ML estimates for materials that may not exist (not calculations).

ML-r2SCAN shifted to the HSE06 gap predicts that HgBaS2 [Pmc21] has a threshold energy for direct absorption of 1 per micrometer of 2.11 eV.
ML-r2SCAN shifted to the HSE06 gap predicts that ZrF2Te [R3m] has a threshold energy for direct absorption of 1 per micrometer of 1.73 eV.
ML-r2SCAN shifted to the HSE06 gap gives LaGaSe2 [P21/m] a threshold energy for direct absorption of 1 per micrometer of 1.67 eV.
ML-r2SCAN+rVV10 shifted to the HSE06 gap gives C2H16B9N [P21] a threshold energy for direct absorption of 1 per micrometer of 4.65 eV.
ML-r2SCAN shifted to the HSE06 gap gives NaSmTe2 [R-3m] a threshold energy for direct absorption of 1 per micrometer of 2.78 eV.
ML-r2SCAN shifted to the HSE06 gap+SOC gives SbAuSeS [R3m] a threshold energy for direct absorption of 1 per micrometer of 1.68 eV.
ML-r2SCAN shifted to the HSE06 gap gives KNaPbF6 [P-31c] a threshold energy for direct absorption of 1 per micrometer of 6.12 eV.
ML-r2SCAN+rVV10 shifted to the HSE06 gap gives Bi2SnS4 [Pnma] a threshold energy for direct absorption of 1 per micrometer of 1.54 eV.